Estimates from a network trained on simulations for possibly hypothetical materials:

We ran ML-r²SCAN+U on tetragonal FeZn2AsO6 [P4mm] and found that its mass per unit volume is 5.01 g cm⁻³.

When Er2Ni4Ge3As [P4mm] is calculated with ML-r2SCAN, the mass per unit volume is 9.1 g cm⁻³.